Task: estimate the ML-r2SCAN+rVV10 result for the Cd4SnTe5(100) surface (I-4m2) (from the bulk band edges).
Answer: ionization energy 4.96 eV

Task: estimate the ML model of the study of a defect (r2SCAN, against HSE06's band edges, with one trapped carrier's self-interaction removed) result for interstitial hydrogen in MgNb2O16Si2Ti3 (C2/m) (remark: further charges may be stable).
Answer: defect formation enthalpy at mid-gap EF under the growth conditions most favourable to the defect -0.59 eV

Task: estimate the ML-RPBE result for the (010) surface of ScVIr2Sb2 (Pmn21).
Answer: ΔE_H (RPBE) -0.49 eV

Q: What does ML-r²SCAN give for C12Cr4Fe21Nb2 (P4/mmm)?
A: The intraband plasma frequency is 2.01 eV.

Task: estimate the ML-r²SCAN result for the Co2Pt(213) surface (I4/mmm).
Answer: electron work function 4.74 eV

Task: estimate the ML model of a dielectric-dependent hybrid + spin-orbit coupling result for the junction between β-Al0.5Ga1.5O3 and β-Al0.5In0.5GaO3, (−201) orientation, at the in-plane lattice constant of β-Al0.25Ga1.75O3 (remark: this method failed a lab check).
Answer: conduction band step from β-Al0.5Ga1.5O3 to β-Al0.5In0.5GaO3 -0.29 eV

Q: What does ML-r2SCAN+rVV10 with HSE06 band edges give for I-42d ZnSnAs2(100) on C2/m BiS2(10-1)?
A: The valence band step from BiS2 to ZnSnAs2 is 0.69 eV.

Task: estimate the ML-HSE result for Ca2ClFeO3 (P4/nmm).
Answer: optical dielectric constant 3.91

Q: What does ML-r²SCAN give for EuIr2P2 (P3221) (temperature: 300 K)?
A: The lattice contribution to thermal conductivity in the isotopically pure limit is 5.7 W/m-K.

Task: estimate the ML-r2SCAN+rVV10 result for CsKS2SnTe (C2/m).
Answer: enthalpy of formation -1.03 eV atom⁻¹

Q: What does ML-r2SCAN with HSE06 band edges give for Al on Ge's site in RuGe (P213) (in the growth that favours it most) (remark: further charges may be stable)?
A: The E_form (EF at midgap) is 0.22 eV.

Q: What does ML-HSE give for gadolinium at the barium position in As2Ba2Mg (Cmc21) (remark: further charges may be stable; 4f levels left out)?
A: The charge-state transition level (+1/0) referenced to the VBM is 1.48 eV.

Task: estimate the ML-r2SCAN+rVV10 result for the Al2GeTe4(31-1) surface (C2/m) (from the bulk band edges).
Answer: ionization energy 4.83 eV

Task: estimate the ML-r2SCAN, without spin-orbit coupling, over all directions result for Hf3LaN8Y3 (Cmc21).
Answer: conduction-band effective mass 0.36 m₀

Q: What does ML-r²SCAN give for AsCuPt (P4/nmm)?
A: The predicted energy gap is 0.00 eV.

Q: What does ML-r²SCAN give for Cr4S3Ta2 (P21/m)?
A: The enthalpy of formation is -0.51 eV atom⁻¹.

Q: What does ML-r²SCAN give for the (0001) surface of Sr4V2O9 (P-3c1)?
A: The γ_surf is 0.57 J/m².

Q: What does ML-HSE06 + spin-orbit coupling give for the junction between Si and Al0.5625Ga0.4375As0.75P0.25, (110) orientation, at the in-plane lattice constant of GaAs (remark: this method failed a lab check)?
A: The conduction band step from Si to Al0.5625Ga0.4375As0.75P0.25 is 0.59 eV.

Q: What does ML-r²SCAN give for a film of Ir2Si on Ga2AsSb (110)?
A: The interface energy per unit area is 0.73 J/m².

Task: estimate the ML-r²SCAN result for CdGe2MgP4 (P2/c).
Answer: incompressibility 70 GPa

Q: What does ML-r²SCAN give for CrTi on top of SiO2 (remark: a learned potential made the glass; this method failed a lab check)?
A: The metal gate effective work function is 3.72 eV.

Task: estimate the ML-r²SCAN result for amorphous SiO2/HfO2 with an oxide layer of 75% Ra and 25% Y (remark: a learned potential made the glass; this method failed a lab check; the HfO2 is largely crystalline).
Answer: ΔVt -0.968 V

Task: estimate the ML-r²SCAN result for a neutral Pt vacancy in RbPtIrO6 (P21/c) (Pt-rich).
Answer: E_f 4.50 eV

Q: What does ML-r²SCAN give for KThPt4 (R-3m)?
A: The intraband plasma frequency is 3.29 eV.